Crystal  Space group  Case  Method  Remark  Result
orthorhombic ScSi(111)/TiO2(112) (I4_1/amd)  -  -  ML-r²SCAN+rVV10 with HSE06 band edges  this method failed a lab check  n-type barrier height 0.19 eV
Al-La-W-O-N glass (cation ratio Al:La:W = 58:33:9, N/(N+O) = 0.19)  -  -  ML-r²SCAN+rVV10  a learned potential made the glass  energy of formation -2.94 eV/atom
P63/mmc Cr2AlC(0001) on Cmc21 Zn2PN3(100)  -  -  ML-r²SCAN+rVV10  this method failed a lab check  work of interfacial separation 2.62 J/m2
hexagonal Mn2Co2OTe2F2  P-6, no. 174  migration of the F vacancy, ion charge: -1, path: the easiest  ML-r²SCAN on a learned potential's paths  -  migration energy 0.57 eV
SiAlTiOx glass (Si:Al:Ti = 72:18:10)  -  -  ML-r2SCAN  a learned potential made the glass  ΔE_f -2.96 eV/atom
α-Ti2Se(010) deposited on tetragonal ZnSiAs2(101)  -  -  ML-r²SCAN+rVV10  this method failed a lab check  work of interfacial separation 1.95 J/m2
tetragonal sodium vanadium oxide Na3VO4  I-42m, no. 121  Cr incorporated on the vanadium sublattice  ML-r²SCAN+rVV10 with HSE06 band edges  further charges may be stable  trap level E_t − E_v (+/0) 3.00 eV
hexagonal manganese zinc indium nitride Mn4ZnInN2  P-6m2, no. 187  -  ML-r2SCAN  -  predicted bandgap 0.00 eV
Ca(111)/W2B(101) (CuAl2 structure) stack  -  -  ML-r²SCAN+rVV10  this method failed a lab check  work of separation (WoS) 2.57 J/m2
CaMn2Sb2  P-3m1  neutral Mn vacancy, Mn-rich  ML-r²SCAN+rVV10  -  E_form 1.06 eV
TaC(100)–1L-Bi2Se3 interface  -  -  ML-r²SCAN+rVV10 with HSE06 band edges  this method failed a lab check  n-type barrier height -0.89 eV
monoclinic LaAtBr2  P2_1/m, no. 11  -  ML-r²SCAN+rVV10  -  hole eff. mass 1.25 m_e